According to ML-r²SCAN, a neutral O vacancy in Na2Al4O7 (P-3, no. 147) (O-rich conditions) has a defect formation enthalpy ΔHf of 6.76 eV.
At the ML-r²SCAN level, a neutral O vacancy in Al2Si2O7 (C2/c, no. 15) (O-rich conditions) shows a defect formation enthalpy ΔHf of 5.89 eV.
At the ML-r²SCAN level, a neutral Co vacancy in PtCo3 (Fm-3m, no. 225) (Co-rich conditions) shows a defect formation enthalpy ΔHf of 1.21 eV.
According to ML-r²SCAN, a neutral N vacancy in SrTi4N6 (C2/m, no. 12) (N-rich conditions) has a defect formation enthalpy ΔHf of 1.85 eV.
According to ML-r²SCAN, a neutral Sn vacancy in W2SnSi (P6_3/mmc, no. 194) (Sn-rich conditions) has a defect formation enthalpy ΔHf of 1.07 eV.
At the ML-r²SCAN level, a neutral O vacancy in BaGeO3 (P212121) (O-rich) shows a defect formation enthalpy ΔHf of 3.34 eV.
According to ML-r²SCAN, a neutral Sr vacancy in Sr2Ag2Sn (Immm, no. 71) (Sr-rich conditions) has a defect formation enthalpy ΔHf of 2.02 eV.
According to ML-r²SCAN, a neutral Ag vacancy in Ta3Be12AgRu3 (P-31m, no. 162) (Ag-rich conditions) has a defect formation enthalpy ΔHf of 1.36 eV.